{"formula": "Li5Sb3O", "sg": "P63/mcm", "xc": "ML-r2SCAN", "Young's modulus [GPa]": 55}